Estimates, from a fitted model

For each compound: ML-estimated energy gap [electronvolts]; ML-estimated volume per atom [Å³]; ML-estimated formation enthalpy [eV per atom]; ML-estimated compression modulus [GPa]; ML-estimated high-frequency relative permittivity
Cs0.6Rb0.4Cl | 8.05 36.5 -2.27 17.1 2.4
LaNb3O9 | 3.39 12.81 -3.11 150 5.5
TmZnAsO (No. 129) | 1.83 16.88 -1.99 93 9
NaCe0.2La0.8P2H2CO7 (P21/c) | 5.07 12.21 -2.29 58 2.7
AsBi(SeO3)3 | 3.81 14.67 -1.09 37.1 4.0
GdTlSe2 (No. 4) | 1.63 29.0 -1.51 39.8 8
In0.53Ga0.47NO0.052 | 1.85 13.26 -0.41 157 5.8
NaAg2S3Bi | 1.45 22.4 -0.47 36.3 8
BeNi2As4C4O5 | 2.23 17.69 -0.60 28.3 4.5
Rb2ZnSi3S8 (No. 14) | 4.11 25.2 -1.15 23.1 3.9
Rb2NiI3Br | 1.54 39.8 -1.15 11.2 3.6
Al3O4Cl | 7.55 11.79 -3.20 122 2.9
AlSnTe3 | 1.02 31.8 -0.37 29.2 12
Au2O2.95Se0.05 | 1.74 13.27 -0.05 97 7.3
Sr2Fe6H4O13 | 2.00 11.18 -1.82 96 4.3
AgBi3F10 | 3.90 14.12 -2.21 60 3.3
CsAgGe2O5 (No. 33) | 3.32 17.06 -1.67 49.6 3.0
BaNaPO4 | 7.06 13.96 -2.99 65 2.8
Ni2BiAsO6 | 2.80 12.25 -1.37 94 4.2
Be0.11Zn0.89O | 3.58 11.46 -1.93 148 3.6
CsLi0.06W1.94O6 | 3.12 15.50 -2.27 92 4.3
Fe3Pt2Br9O31 | 2.15 14.69 -0.31 35.4 4.3
Zn2Ir3S8 | 1.28 17.51 -0.60 116 10
Cu2Tl2SnSe4 (No. 72) | 1.02 25.0 -0.35 32.4 10